Surrogate-model predictions

When the P-on-O substitution adjacent to an empty O lattice site in m-HfO2 is calculated with ML-HSE06, the binding energy evaluated at the conduction band's bottom is 0.19 eV.
When a complex of a Lu_In substitution and N replacing an O atom in bixbyite In2O3 (Ia-3) is calculated with estimated HSE06, the charge-neutral pair binding energy is -0.2 eV.
When a complex of beryllium on the silicon site and carbon substituting for silicon in silicon is calculated with estimated HSE06, the binding energy of the -2 complex is 0.15 eV.
We ran ML-estimated HSE06 on the Mg-on-C substitution paired with O at an interstitial site at nearest-neighbour distance in diamond and found that its pair binding energy at total charge +1 is 3.89 eV.
When a single Fe interstitial and one Be atom in an interstitial position side by side in bromellite (BeO) is calculated with estimated HSE06, the pair binding energy (Be_i(-2) + Fe_i(0) → Be_i–Fe_i(-2)) is 1.73 eV.
We ran ML-HSE06 on the Hf_Ga-S_As pair in zinc-blende GaAs (F-43m) and found that its binding energy for Hf_Ga(+1) + S_As(+1) → Hf_Ga–S_As(+2) is -0.32 eV.
When a Zr atom occupying an Al site beside substitutional Zn on the Al sublattice in wurtzite AlN is calculated with ML-HSE06, the pair binding energy for a Fermi level at the valence band's top is 0.04 eV.
When an extra Mn atom between lattice sites and substitutional Mn on the Zn site side by side in crystalline InGaZnO4, with Ga and Zn ordered in rows is calculated with ML-HSE06, the equilibrium binding energy at the valence band's top is -1.41 eV.
We ran ML-HSE06 on one Be atom in place of a host Ga atom and the W_Ga substitutional defect on neighbouring sites in zinc-blende GaSb (F-43m) and found that its defect-pair binding energy for Be_Ga(-1) + W_Ga(0) → Be_Ga–W_Ga(-1) is 0.05 eV.
We ran estimated HSE06 on F replacing a N atom paired with Ta in place of one B atom in cubic BN and found that its complex binding energy with E_F at the valence band's top is -2.09 eV.
We ran ML-HSE06 on the nearest-neighbour pair of As substituting for N and Se on the N sublattice in wurtzite GaN and found that its complex binding energy with E_F at mid-gap is 0 eV.
We ran ML-estimated HSE06 on an interstitial Cr atom paired with Ta on the Al sublattice at nearest-neighbour distance in α-Al2O3 and found that its binding energy for all-neutral constituents is 1.64 eV.
We ran ML-predicted HSE06 on a complex of Ge on the Zr sublattice and Se occupying one O site at nearest-neighbour separation in Hf0.5Zr0.5O2 in hafnia's polar orthorhombic form, with Hf and Zr in alternate (001) planes and found that its binding energy (positive if they attract) (Ge_Zr(0) + Se_O(+4) → Ge_Zr–Se_O(+4)) is 1.72 eV.
When silicon substituting for titanium paired with the oxygen vacancy in anatase TiO2 is calculated with ML-HSE06, the binding energy for all-neutral constituents is 0.28 eV.
When Ba in place of one Ga atom next to C substituting for O in beta-Ga2O3 (C2/m) is calculated with surrogate HSE06, the energy lowering upon pairing, Ba_Ga(-1) + C_O(+1) → Ba_Ga–C_O(0) is 1.34 eV.
When a complex of the C_Si substitutional defect and the Ag_C substitutional defect at nearest-neighbour separation in 4H-SiC is calculated with ML-HSE06, the pair binding energy for a Fermi level at the conduction band's bottom is 1.68 eV.